Estimates for ideal, clean interfaces

ML-estimated r2SCAN+rVV10 run on TiN(100) on a TiH2(112) substrate finished: work of separation W_sep = 2.72 J/m^2
ML-estimated r2SCAN+rVV10 run on I-42d ZnSnAs2(110) on Pm-3m ScF3(110) finished: work of separation W_sep = 0.75 J/m^2
ML-estimated r2SCAN+rVV10 run on R-3m RbTmS2(10-14) on Pnnm PtO2(010) finished: work of separation W_sep = 1.55 J/m^2
ML-estimated r2SCAN+rVV10 run on Co2FeAl(110) on a Ba2Nb5O9(001) substrate finished: work of separation W_sep = 1.73 J/m^2
ML-estimated r2SCAN+rVV10 run on Ta2Se(001) on a Ca4As2O(001) substrate (remark: this method failed a lab check: work of separation) finished: work of separation W_sep = 0.52 J/m^2
ML-estimated r2SCAN+rVV10 run on Fm-3m HfO2(111) on Cmce LaOS(110) finished: work of separation W_sep = 0.77 J/m^2
ML-estimated r2SCAN+rVV10 run on CaAg(010) on a SrIn2P2(0001) substrate (remark: this method failed a lab check: work of separation) finished: work of separation W_sep = 1.69 J/m^2
ML-estimated r2SCAN+rVV10 run on TiSi-ended Ti5Si3(10−11) (Mn5Si3 structure) covered by NiAl(110) (remark: this method has passed no lab check, and failed one on pairs that react) finished: work of separation W_sep = 2.84 J/m^2